A fitted model's guesses for possibly hypothetical materials (not simulated directly):

Formula  Method  Remark  n-type Schottky barrier [eV]
TaN (11-20) [P-62m]/Na3PaF8 (001) [I4/mmm] interface  ML-r2SCAN+rVV10 with HSE06 band edges  this method failed a lab check  3.62
Fm-3m Ag(111) on P63/mmc K3As(0001)  ML-r2SCAN+rVV10 with HSE06 band edges  this method failed a lab check  0.02
I4/mmm SrGa4(112) on Pm-3m BaSnO3(100)  ML-r2SCAN+rVV10 with HSE06 band edges  this method failed a lab check  -0.55
In (101) [I4/mmm]/GeSb2Te4 (0001) [R-3m] interface  ML-r2SCAN+rVV10 with HSE06 band edges  this method failed a lab check  -0.16
TmAu (111) [Pm-3m]/In5Cl9 (10-11) [R-3c] interface  ML-r2SCAN+rVV10 with HSE06 band edges  this method failed a lab check; 4f levels left out  0.41
P63/mmc VP(10-10) on P42/mnm FeF2(001)  ML-r2SCAN+rVV10 with HSE06 band edges  this method failed a lab check  1.98
Hf3AlN (010) [Cmcm]/SrO (100) [Fm-3m] interface  ML-r2SCAN+rVV10 with HSE06 band edges  this method failed a lab check  0.26
TiAlN2 (110) [P4/mmm] [rock salt (100)]/AlGaN2 (100) [Pmc2_1] [wurtzite (11-20)] interface, lattice match 2  ML-r2SCAN+rVV10 with HSE06 band edges  this method failed a lab check  1.62
Pnnm NiSb2(110) on R-3m Sr3P2O8(0001)  ML-r2SCAN+rVV10 with HSE06 band edges  this method failed a lab check  5.47
Cu (100) [Fm-3m]/YOF (01-12) [R-3m] interface  ML-r2SCAN+rVV10 with HSE06 band edges  this method failed a lab check  2.59
YSi2 (10-11) [P6/mmm]/Na2PtO2 (001) [Immm] interface  ML-r2SCAN+rVV10 with HSE06 band edges  this method failed a lab check  1.57
Mo5Si3 (100) [I4/mcm]/Ba3TiS5 (001) [I4/mcm] interface  ML-r2SCAN+rVV10 with HSE06 band edges  this method failed a lab check  0.43
R-3c Ti2O3(0001) on R-3m Al4C3(0001)  ML-r2SCAN+rVV10 with HSE06 band edges  this method failed a lab check  0.40
Fe3C (010) [Pnma]/SrTe (100) [Fm-3m] interface  ML-r2SCAN+rVV10 with HSE06 band edges  this method failed a lab check  0.60
NbAs (101) [I4_1md]/LaAlO3 (0001) [R-3c] interface  ML-r2SCAN+rVV10 with HSE06 band edges  this method failed a lab check  1.13
FeCo (110) [Pm-3m]/CaMgC2O6 (21-34) [R-3] interface  ML-r2SCAN+rVV10 with HSE06 band edges  this method failed a lab check  2.80